Estimated by a model fitted to DFT

compound; space group; case; method; result
GaAs; F-43m; mobile interstitial P carrying total charge 0, zinc-blende; ML-predicted r2SCAN; long-range migration barrier 0.7 eV
SnO2; P42/mnm; Ga_int^+1, rutile; estimated HSE06; long-range migration barrier 0.77 eV
ZrO2; -; B atom at an interstitial site with charge +1, monoclinic; ML-predicted r2SCAN; hopping barrier for long-range diffusion 1.24 eV
BeO; P63mc; migration of interstitial tungsten, wurtzite, charge +1; ML-predicted HSE06; migration barrier 1.98 eV